Surrogate-model predictions

ML-HSE06 run on CuAu-I ordered InGaAs2 (P-4m2), C on As's site next to Cl on As's site, an ordered alloy finished: pairing energy (energy released on pairing) for (C(As)–Cl(As)) (q = +1) formed from C(As) (q = -1) + Cl(As) (q = +2) = 0.6 eV
estimated HSE06 run on rock-salt MgO, Nb–vacancy defect pair (Nb(Mg)–Va(O)) finished: pairing energy (energy released on pairing) for (Nb(Mg)–Va(O)) (q = +2) formed from Nb(Mg) (q = +1) + Va(O) (q = +1) = 0.39 eV
ML-HSE06 run on Ge-I, Be–Pd defect pair (Be(Ge)–Pd(Ge)) finished: pairing energy (energy released on pairing) for (Be(Ge)–Pd(Ge)) (q = -2) formed from Be(Ge) (q = -2) + Pd(Ge) (q = 0) = 0.25 eV
ML-predicted HSE06 run on wurtzite GaN (No. 186), Na–Y defect pair (Na(Ga)–Y(Ga)) finished: pairing energy (energy released on pairing) for EF = Ev + Eg/2 = 0 eV
ML-predicted HSE06 run on α-quartz SiO2, Sc–Be defect pair (Sc(Si)–Be(i)) finished: pairing energy (energy released on pairing) for neutral defects = 4.54 eV
ML-HSE06 run on α-Al2O3 (R-3c), Cl on O's site next to Te on O's site finished: pairing energy (energy released on pairing) for (Cl(O)–Te(O)) (q = +5) formed from Cl(O) (q = +1) + Te(O) (q = +4) = -0.67 eV
ML-estimated HSE06 run on hexagonal La2O3 (P-3m1), Br on O's site next to Ge on La's site finished: pairing energy (energy released on pairing) for (Br(O)–Ge(La)) (q = -2) formed from Br(O) (q = +1) + Ge(La) (q = -3) = 1.48 eV
ML-predicted HSE06 run on 3C-SiC (No. 216), In–F defect pair (In(C)–F(i)) finished: pairing energy (energy released on pairing) for (In(C)–F(i)) (q = 0) formed from In(C) (q = +1) + F(i) (q = -1) = 1.56 eV
ML-predicted HSE06 run on cubic GaAs, Ga–Cl defect pair (Ga(As)–Cl(i)) finished: pairing energy (energy released on pairing) for neutral defects = 1.56 eV
ML-HSE06 run on monoclinic ZrO2 (No. 14), Se–K defect pair (Se(O)–K(i)) finished: pairing energy (energy released on pairing) for neutral defects = 0.35 eV
surrogate HSE06 run on zinc-blende InP (No. 216), Mn–Cu defect pair (Mn(In)–Cu(i)) finished: pairing energy (energy released on pairing) for (Mn(In)–Cu(i)) (q = +1) formed from Mn(In) (q = 0) + Cu(i) (q = +1) = 0.32 eV
ML-estimated HSE06 run on beta-Si3N4, As–C defect pair (As(Si)–C(Si)) finished: pairing energy (energy released on pairing) for (As(Si)–C(Si)) (q = +1) formed from As(Si) (q = +1) + C(Si) (q = 0) = 0.34 eV
estimated HSE06 run on beta-Ga2O3 (C2/m), Fe on Ga's site next to Mo on Ga's site finished: pairing energy (energy released on pairing) for (Fe(Ga)–Mo(Ga)) (q = +2) formed from Fe(Ga) (q = 0) + Mo(Ga) (q = +2) = 0.09 eV
ML-predicted HSE06 run on hafnon (HfSiO4), P–Ni defect pair (P(Si)–Ni(i)) finished: pairing energy (energy released on pairing) for (P(Si)–Ni(i)) (q = -5) formed from P(Si) (q = -3) + Ni(i) (q = -2) = 0.94 eV
surrogate HSE06 run on m-HfO2, As–Sc defect pair (As(Hf)–Sc(Hf)) finished: pairing energy (energy released on pairing) for (As(Hf)–Sc(Hf)) (q = -4) formed from As(Hf) (q = -3) + Sc(Hf) (q = -1) = -0.44 eV
estimated HSE06 run on cassiterite (SnO2), N–C defect pair (N(O)–C(i)) finished: pairing energy (energy released on pairing) for (N(O)–C(i)) (q = +3) formed from N(O) (q = 0) + C(i) (q = +3) = 2.92 eV